These notes report only estimates from a machine-learned model of what the named methods would give, not calculations or measurements. Some random noise has been added.

For the complex formed by substitutional Au and Ag at an interstitial site (Au_Ge–Ag_i) in germanium (Ge), the Eb (positive means attraction) for neutral pair from neutral constituents expected from estimated hybrid DFT (HSE06) is 0.90 eV.
Here the E_bind for neutral defects (positive if bound) for F substituting for Ge complexed with O substituting for Si in zinc-blende Si0.5Ge0.5 (F-43m, no. 216, alloy with ordered site occupancy) is given by estimated hybrid DFT (HSE06) as 2.4 eV.
The short answer is that the estimated hybrid DFT (HSE06) capture energy (drop in energy on adding one neutral interstitial to the neutral cluster) for one N atom in an interstitial position attached to the PV complex in α-Ge is 3.00 eV.
For the binding energy (positive if bound) for neutral defects of a Zr–Fe defect pair (Zr_{i}–Fe_{i}) in zinc-blende SiGe (an ordered alloy), estimated hybrid DFT (HSE06) yields 1.34 eV.
Method: estimated hybrid DFT (HSE06); property: trap binding energy (last interstitial only, all species neutral, positive if trapped); structure: the Si3V complex in diamond-cubic Ge with interstitial Au attached; value: 5.3 eV.
Note on Nb on Ge's site next to interstitial Fe in diamond-cubic Ge (Fd-3m): binding energy (positive if they attract) (between neutral defects) with estimated hybrid DFT (HSE06) is 1.1 eV.
In estimated hybrid DFT (HSE06), the pair binding energy for neutral defects (isolated defects minus complex) associated with the strontium-titanium pair (Sr_Ge–Ti_Ge) in Ge is 1.9 eV.
Applied to the defect in diamond cubic Si (Fd-3m, #227) made by adding the Nb_i defect to the P4V complex (remark: all defects neutral), estimated hybrid DFT (HSE06) gives the binding energy of the added interstitial as 1.5 eV.
Within estimated hybrid DFT (HSE06), the association energy for neutral defects (> 0 is attractive) for Y on Ge's site next to interstitial Ru in diamond-cubic Ge (Fd-3m) comes to 2.4 eV.
